Estimates, from a fitted model

ML-estimated formation enthalpy [eV per atom]:
AgErF4 -3.3
NbAl1.35Cu0.65 -0.43
La₂Fe₂O₅ -2.8
DyGaNi2 (Fm-3m) -0.55
Au₂S₃ 0.00
Mg₂Pd -0.51
PtF₂ -1.2
Ba3V4Mo3O22 -2.5
SiRh₇ (Fm3̄m) -0.24
CsNO₄ -0.79
CoPd₅ -0.03
EuBi (P2₁/c) -1.1
Fe₁₂Ge₅ -0.10
Mn₅Ge₃O₁₂ -2.0
CuI₂ -0.23
RbH4Al -0.29